Machine-learning estimates, not calculations

Crystal  System  Method  Remark  Transition level for 0/-1 relative to the VBM [eV]
monoclinic HfO2  single Se atom replacing O immediately neighbouring substitutional Zr on the Hf site  ML-predicted HSE06  shallow levels aren't counted  5.34